Estimated by a model fitted to DFT

Q: What does surrogate r²SCAN+rVV10 give for I-42m Cu2CdGeTe4 (110) on R-3m KDyS2 (10-14)?
A: The ideal work of separation is 0.5 J m⁻².

Task: estimate the surrogate r²SCAN+rVV10 result for Pm-3m NiAl(110) on Pm-3m BaMoO3(100).
Answer: ideal work of separation 2 J m⁻²

Q: What does surrogate r²SCAN+rVV10 give for Pbam Ru5Si3 (100) on R3m KBrO3 (11-20) (remark: this method failed a lab check: work of separation)?
A: The ideal work of separation is 3.6 J m⁻².

Q: What does surrogate r²SCAN+rVV10 give for rock salt-structured VC (110) covered by Fe (110) (remark: this method has passed no lab check, and failed one on pairs that react)?
A: The ideal work of separation is 5.1 J m⁻².

Q: What does surrogate r²SCAN+rVV10 give for P6/mmm CoSn (10-10) on Im-3m Mo (110)?
A: The ideal work of separation is 4.1 J m⁻².

Q: What does surrogate r²SCAN+rVV10 give for Fm-3m Co2MnAl (110) on Fm-3m Co2FeAl (110)?
A: The ideal work of separation is 5.6 J m⁻².

Q: What does surrogate r²SCAN+rVV10 give for Pm-3m CuAu3 (110) on C2/m Pt3Si (10-1)?
A: The ideal work of separation is 2.9 J m⁻².

Q: What does surrogate r²SCAN+rVV10 give for Pm-3m LaMg (110) on Pm-3m ScF3 (110) (remark: this method failed a lab check: work of separation)?
A: The ideal work of separation is 1.2 J m⁻².